# Properties predicted by machine learning (not simulated directly)

Calculations on Hf(0001) on Li2O(111) (antifluorite structure) with ML-r²SCAN+rVV10 with HSE06 band edges yield an electron barrier of 4.21 eV.
With ML-r²SCAN+rVV10 with HSE06 band edges, we obtain for Al3Sc(111)/TiO2(101) (rutile type) an electron barrier of 0.33 eV.
With ML-r²SCAN+rVV10 with HSE06 band edges, we obtain for Zn(0001)/ilmenite-structured ZnTiO3(0001) an electron barrier of 1.72 eV.
Calculations on Na(110)/rutile-structured SnO2(101) with ML-r²SCAN+rVV10 with HSE06 band edges yield an electron barrier of -0.51 eV.
Calculations on CoAl(110) on CaSnO3(001) (orthorhombic perovskite structure) with ML-r²SCAN+rVV10 with HSE06 band edges yield an electron barrier of 0.42 eV.
Calculations on TiN(001)/zircon-structured HfSiO4(101) with ML-r²SCAN+rVV10 with HSE06 band edges yield an electron barrier of 2.81 eV.
With ML-r²SCAN+rVV10 with HSE06 band edges, we obtain for Pb(001)/β-YF3-structured YF3(111) an electron barrier of 4.05 eV.
Calculations on La(001)/olivine-structured BeAl2O4(100) with ML-r²SCAN+rVV10 with HSE06 band edges yield an electron barrier of 3.73 eV.
With ML-r²SCAN+rVV10 with HSE06 band edges, we obtain for Co(0001) on HfSiO4(101) (zircon structure) an electron barrier of 3.73 eV.
Calculations on K(110) on LiTaO3(10−10) (lithium niobate structure) with ML-r²SCAN+rVV10 with HSE06 band edges yield an electron barrier of 0.27 eV.
With ML-r²SCAN+rVV10 with HSE06 band edges, we obtain for Mo(110)/B-type pentoxide-structured Ta2O5(111) an electron barrier of 0.82 eV.
With ML-r²SCAN+rVV10 with HSE06 band edges, we obtain for Rh(111) on Sr-ended SrHfO3(010) (orthorhombic perovskite structure) an electron barrier of 2.81 eV.
Calculations on Sn(100)/rock salt-structured KBr(001) with ML-r²SCAN+rVV10 with HSE06 band edges yield an electron barrier of 2.71 eV.
With ML-r²SCAN+rVV10 with HSE06 band edges, we obtain for RuAl(110)/Ca-terminated orthorhombic perovskite-structured CaSnO3(010) an electron barrier of 0.41 eV.
With ML-r²SCAN+rVV10 with HSE06 band edges, we obtain for Mo(110)/orthorhombic perovskite-structured YAlO3(100) an electron barrier of 2.87 eV.
With ML-r²SCAN+rVV10 with HSE06 band edges, we obtain for Sb(0001)/orthorhombic perovskite-structured LaGaO3(120) an electron barrier of 2.41 eV.